Predictions of a model fitted to DFT for materials that may not exist (not simulated directly):

| Crystal | Symmetry | Case | Functional | Remark | Result |
|---|---|---|---|---|---|
| Ni2B on Si(111), with segregated Sr | - | - | ML-r2SCAN with HSE06 band edges | this method failed a lab check | electron barrier height 0.41 eV |
| amorphous Ge56Mg44 oxide | - | - | an ML model of a learned potential | - | density 3.46 g/cm3 |
| interface of Hg0.25Zn0.75S0.6875Se0.1875Te0.125 with GaP0.6875Sb0.3125, pseudomorphic on Ge(110) | - | - | ML-HSE06 with spin–orbit coupling | this method failed a lab check | barrier height for electrons going from Hg0.25Zn0.75S0.6875Se0.1875Te0.125 to GaP0.6875Sb0.3125 0.64 eV |
| a-Al2O3–HfO2–TiO2 (40.8 mol% Al2O3, 38 mol% HfO2, 21.1 mol% TiO2) | - | - | ML-r2SCAN+rVV10 | a learned potential made the glass | elastic modulus 152 GPa |
| K3AcCeY4Tl3Te12 | No. 12 | - | ML-r2SCAN+rVV10 | without LO-TO splitting | ω_max(Γ) 164 cm⁻¹ |
| Bi7InS12 | No. 6 | Bi-on-S antisite | ML-r2SCAN with HSE06 band edges | further charges may be stable | trap level E_t − E_v (1+/0) 0.99 eV |
| interface of YAl0.5In0.5O3 with K0.5Na0.5SbO3, pseudomorphic on SrTiO3(001) | - | - | an ML model of a dielectric-dependent hybrid with spin–orbit coupling | this method failed a lab check | barrier height for holes going from YAl0.5In0.5O3 to K0.5Na0.5SbO3 0.41 eV |
| HfSRu2 | Cmcm | - | ML-r2SCAN, quasi-harmonic to first order | - | r²SCAN orientation-averaged coefficient of linear thermal expansion at 300 K 8.5 10⁻⁶/K |
| a-SiO2–Al2O3–Ta2O5 (69.3 mol% SiO2, 19.6 mol% Al2O3, 11.1 mol% Ta2O5) | - | - | an ML model of a learned potential | - | density 3.20 g/cm3 |
| Sc2AgAl8 | P4/mmm | - | ML-DFT-r2SCAN | - | bulk modulus K 91 GPa |
| LaIr2/InGaAs2(110) Schottky contact | - | - | ML-r2SCAN with HSE06 band edges | this method failed a lab check | electron barrier height -0.14 eV |
| CdTaO3F | No. 11 | - | ML-DFT-r2SCAN | - | static relative permittivity 16.0 |